To the reader: each result here is what a machine-learned model estimates the named functional would give, not a calculation or measurement. Some random noise has been added.

We consider the CZn3V cluster in diamond-cubic Ge (Fd-3m), for which the ML-hybrid DFT (HSE06) total neutral-cluster binding energy is 2.9 eV.
System: a defect pair of an interstitial palladium atom and an interstitial scandium atom (Pd(i)–Sc(i)) in Si-I; functional: ML-hybrid DFT (HSE06); binding energy E_b (> 0 is attractive) for neutral pair from neutral constituents: 1.25 eV.
In the ML-hybrid DFT (HSE06) description of Al in an interstitial position adjacent to Ge-site B in zinc-blende Si0.5Ge0.5 (chemically ordered alloy), the binding energy for neutral pair from neutral constituents (energy cost of separating the pair) is 1.4 eV.
The ML-hybrid DFT (HSE06) prediction for the binding energy of the added interstitial of the Zn interstitial held at a complex of one vacancy and two Sn on adjoining lattice sites in Si-I (remark: all defects neutral) is 3.6 eV.
